Learned estimates of DFT results for real and hypothetical materials (not simulated directly).

* triclinic N5PSr2Ta (P-1): ML-DFT-r2SCAN dimensionless Fröhlich hole–phonon coupling constant 3.5
* AlV<sub>8</sub>In<sub>3</sub>Te<sub>12</sub> (P-1, #2): ML-r²SCAN+rVV10 maximum local magnetic moment 2.23 μB
* V<sub>4</sub>Cu<sub>2</sub>Ga<sub>3</sub>C<sub>3</sub> (C2/c, #15): ML-DFT-r2SCAN magnetisation μ<sub>0M</sub> 0.020 T
* Na3LiZnTeO6 (P1): ML-r²SCAN+U electron effective mass m<sub>n</sub>* (density of states) 0.44 mₑ